Machine-learning estimates, not calculations

[surrogate r2SCAN+rVV10] Pm-3m PaIr3(100) on P42/mnm TiO2(100) (remark: this method failed a lab check: work of separation): work of separation per unit area = 1.85 J/m²
[surrogate r2SCAN+rVV10] Ni2In3(0001)/hexagonal Co(10-11) junction: work of separation per unit area = 2.45 J/m²
[surrogate r2SCAN+rVV10] P63/mmc TiSe(10-10) on C2/m TaSb2(001): work of separation per unit area = 1.74 J/m²
[surrogate r2SCAN+rVV10] Im-3m Na(100) on Fdd2 Ba3P4(110) (remark: this method failed a lab check: work of separation): work of separation per unit area = 0.52 J/m²